Estimates, from a fitted model

# ML-estimated formation enthalpy [eV/atom]; ML-estimated thermal conductivity [W/(m K)]
Nb0.57Re0.43B2, -0.56 36.3
Mn7GeO12, -2.0 4.21
OsSb, 0.07 15.4
LaTe13, -0.24 2.97
SnTi2O6, -2.8 10.4
Ta2V2ZnIn2O14, -2.5 2.74
Lu2Pd2Se2S3, -1.3 3.38
CuBiSe2, -0.31 0.76
NbF2, -2.6 4.64
Yb3InO6, -3.3 4.96
HfAl2.63Zn0.37, -0.42 33.9
Eu2Te3, -1.6 1.39
LaZr, -0.04 11.7
LaPd2 (Fd-3m), -0.8 21.4
Na6Eu4TeO12, -2.6 2.90
KCS2, -0.58 1.66
Cs4Be2Cd3Cl14, -1.9 0.58
CoAsF5H3, -1.6 1.43
Re3Te7Cl7, -0.48 1.41
Be2Cu, -0.13 111
AlSe3 (Pm-3m, no. 221), -0.65 1.84
Mg2Pd, -0.51 65
LiHo3B9, -0.63 28.6
K2Hg1.4Cd0.6Te3, -0.70 0.357
AlTlBr4, -1.3 0.411
Li3Te, -1.0 10.0
Ni0.5Co0.5O1.96, -0.9 14.3
LaCu0.368Cs0.032Te2 (Pbcm, no. 57), -1.4 0.86
CdCl, -1.0 1.27
Mo2S (C2/m, no. 12), -0.40 10.8
V4Pb, 0.02 6.2
Eu3Zn22, -0.27 20.2